Output of a DFT surrogate for known or invented materials (not calculations):

* MgZnSe2 (space group P3m1), Al on Zn's site: ML-r²SCAN+rVV10 with HSE06 band edges (remark: further charges may be stable) transition level above valence band (+1/0) 2.74 eV
* non-crystalline aluminum hafnium oxynitride (Hf/(Al+Hf) = 0.4, N/(N+O) = 0.25): ML-r²SCAN with HSE06's shift (remark: a learned potential made the glass; this method failed a lab check) estimated Tauc gap 4.27 eV
* rhombohedral KPrS₂(101̄4)/rhombohedral RbSmS₂(101̄1) heterostructure, coincidence cell 2: ML-r²SCAN+rVV10 with HSE06 band edges (remark: 4f levels left out) valence offset (film less substrate) 0.28 eV
* O₄₈PoTe₁₅ (space group R3̄), 300 K: ML-r²SCAN isotopically pure lattice thermal conductivity 27.1 W/(m K)
* R-3m RbLuS2(0001) on P-1 CaGe2O5(10-1): ML-r²SCAN+rVV10 (remark: this method failed a lab check) work of separation 0.49 J/m²
* F₅KLiPd (space group C2/c): ML-HSE estimated band gap 2.58 eV
* HfZr4NbAl4 (space group Imm2): ML-r²SCAN bulk modulus 119 GPa
* non-crystalline Zn₀.₄₆In₀.₄₂Sn₀.₁₂O₁.₃₃: ML-r²SCAN+rVV10 (remark: a learned potential made the glass) density 6.39 g/cm³
* amorphous Ga54Zn46 oxide: ML-r²SCAN+rVV10 (remark: a learned potential made the glass) density 5.29 g/cm³
* As₂RhRuY (space group I4̄m2): ML-r²SCAN plasma frequency 4.01 eV
* C2/m ZnV2O6(001) on P213 OsSi(100): ML-r²SCAN+rVV10 with HSE06 band edges valence offset (film less substrate) -2.87 eV
* GaN channel with an amorphous Zr₀.₈Mg₀.₂S₁.₅₄N₀.₁₇ dielectric: ML-r²SCAN with hybrid band edges (remark: a learned potential made the glass; this method failed a lab check) electron barrier 0.67 eV
* Cd(0001)/sinoite-type Si₂N₂O(010) stack: ML-r²SCAN+rVV10 with HSE06 band edges electron barrier 4.14 eV
* C5As4 (space group I-43m), (110) surface: ML-r²SCAN ionization potential 5.66 eV
* SrNi2Ga2 (space group P4/nmm): ML-r²SCAN formation energy -0.38 eV per atom
* KNb₃O₈ (space group P2₁/c): ML-HSE electronic permittivity 4.05
* BaH20C16N2Cl2O4 (space group I-4m2): ML-HSE estimated band gap 4.55 eV
* non-crystalline Ge₀.₅₁In₀.₃₇Ga₀.₁₂O₁.₇₅₅: ML-r²SCAN+rVV10 (remark: a learned potential made the glass) Young's modulus 88 GPa
* cubic NaCl(110)/monoclinic LaTaO₄(100) heterostructure: ML-r²SCAN+rVV10 with HSE06 band edges valence offset (film less substrate) -0.29 eV
* CK₃NaO₃SSe (space group P3m1), Se diffusion via vacancies, ion charge: 1, path: the easiest: ML-r²SCAN on a learned potential's paths migration barrier 0.80 eV
* Au₂Cd₅Hf (space group Immm): ML-r²SCAN formation energy -0.14 eV per atom
* Fe3InO6 (space group Ia-3): ML-HSE estimated band gap 3.21 eV
* ScSe₃Y (space group C2/m), F substitutional on Se: ML-HSE (remark: further charges may be stable) transition level above valence band (+1/0) 1.40 eV
* Hf₂RhS₄ (space group Fd3̄m): ML-HSE estimated band gap 0.00 eV
* ZnS₁₋ₓTeₓ (x = 0.5)/Si₁₋ₓGeₓ (x = 0.5) heterostructure on Si₀.₂₅Ge₀.₇₅(110): ML-HSE06 + spin-orbit coupling (remark: this method failed a lab check) electron barrier from the first layer into the second -0.42 eV
* hexagonal Zr(0001)/rhombohedral NaTmS₂(0001): ML-r²SCAN+rVV10 with HSE06 band edges (remark: this method failed a lab check; 4f levels left out) electron barrier 2.08 eV
* NaLi3SiO4 (space group I41/a), In on Si's site: ML-HSE (remark: further charges may be stable) transition level above valence band (0/-1) 1.65 eV
* CoGe₃Ir₂S₆Se₁₀ (space group R3̄m): ML-GW (G0W0 from r²SCAN) estimated band gap 0.40 eV
* B₂KO₆Sb(120) surface (space group Pna2₁): ML-r²SCAN ionization potential 5.72 eV
* LaO₃₆Sc₃Ta₁₂ (space group Cm): ML-r²SCAN formation energy -3.27 eV per atom
* O₆SbSc₃ (space group R3̄), H interstitial: an ML model of the study of a defect (r²SCAN, against HSE06's band edges) (remark: further charges may be stable) defect's formation energy in mid-gap, under the growth that favours it 1.17 eV
* B₁₆CrSc₇ (space group P6/mmm): ML-GGA-PBEsol bulk modulus 207 GPa